ML estimates for materials that may not exist (not simulated directly):

Crystal; Space group; Case; Method; Remark; Result
zinc beryllium sulfide (ZnBe₂S₃); Cmc2₁; magnesium incorporated on the beryllium sublattice (Mg_Be), Δμ at the growth limit of lowest defect ΔHf; ML-r2SCAN+rVV10 with HSE06 band edges; further charges may be stable; formation energy ΔEf with the Fermi level at the center of the bandgap 0.53 eV
potassium iron telluride (K₄FeTe₃); C2/m; potassium vacancy (V_K), Δμ at the growth limit of lowest defect ΔHf; ML-r2SCAN with HSE06 band edges; further charges may be stable; formation energy ΔEf with the Fermi level at the center of the bandgap 0.52 eV
potassium sodium gallium arsenide (K₂NaGaAs₂); Cmce; antisite sodium on the potassium sublattice (Na_K), Δμ at the growth limit of lowest defect ΔHf; ML-r2SCAN+rVV10 with HSE06 band edges; further charges may be stable; formation energy ΔEf with the Fermi level at the center of the bandgap 0.07 eV
PbS; Fm-3m; interstitial Ga; an ML model of the study of a defect (r2SCAN+rVV10, against HSE06's band edges); further charges may be stable; E_form (mid-gap Fermi level, growth conditions favoring the defect) 1.39 eV